Estimates, from a fitted model

# ML-estimated refraction index; ML-estimated highest phonon frequency [cm^-1]
MgNb₁.₉₈Ta₀.₀₂O₆ is 2.18, 888
HfSnO₄ is 2.04, 777
CsAu₄F₁₃ is 1.67, 637
Li2Mg(CO3)2 is 1.62, 1459
Gd6Mo10O39 is 1.91, 941
LaTi₃N₅ is 3.29, 790